compound	symmetry	system	theory	remark	result
platinum (111)/Al-terminated γ-LiAlO2-type lithium aluminate (101) interface	-	-	ML-r2SCAN+rVV10 with HSE06 band edges	-	n-type Schottky barrier height 3.83 eV
Im-3m Mo(110) on P63/mmc MoTe2(0001)	-	-	ML-r2SCAN+rVV10	this method failed a lab check	work per unit area to separate the interface into two free surfaces 1.51 J m⁻²
(0 0 1) Ca2AgZn5 surface	P21	-	ML-r2SCAN meta-GGA	-	E_vac − E_F 3.23 eV
1L WSSe (Se side down) contacted by zirconium (0001)	-	-	ML-r2SCAN+rVV10	-	work of adhesion W_adh for rigid separation 1.70 J m⁻²
1L tin disulfide contacted by zinc (10-10)	-	-	ML-r2SCAN+rVV10	-	work of adhesion W_adh for rigid separation 0.54 J m⁻²
Ba4NaSn2Se6F7	P-1	(001) surface, from the bulk band edges	ML-HSE06 hybrid DFT	-	valence band maximum below the vacuum level 5.32 eV
Mg2Sc7Ta3Ti6N15	I4mm	-	ML-DFT-LDA	-	shear modulus 170 GPa
FeAs on H-terminated diamond(110)	-	-	ML-r2SCAN meta-GGA	-	γ_int 0.56 J m⁻²
ZrSnS3	Pnma	Sn(Zr)	ML-r2SCAN+rVV10 with HSE06 band edges	further charges may be stable	(0/-1) thermodynamic transition level above the valence band edge 1.32 eV
Ba3ThTe7	I-43m	-	ML-r2SCAN+rVV10	-	estimated band-gap energy 0.57 eV
(0001) potassium scandium molybdate surface	P-3m1	from the bulk band edges	ML-HSE06 hybrid DFT	-	valence band maximum below the vacuum level 7.71 eV
Mn2RhZn6	C2/m	-	ML-r2SCAN meta-GGA	-	plasma frequency ω_p 3.97 eV
HfRu on InP(001)	-	-	ML-r2SCAN with HSE06 band edges	this method failed a lab check	n-type Schottky barrier height 0.32 eV
amorphous Y70Ge30 oxynitride with 14% N	-	-	ML-r2SCAN meta-GGA	a learned potential made the glass	total dielectric constant (electronic + ionic) 16.5
sodium chloride (100)/silicon (110), fit 2	-	-	ML-r2SCAN+rVV10 with HSE06 band edges	-	ΔE_v (NaCl relative to Si) -3.34 eV
TbZnAl	Pnma	-	ML-r2SCAN meta-GGA	-	room-temperature resistivity 38.6 micro-ohm cm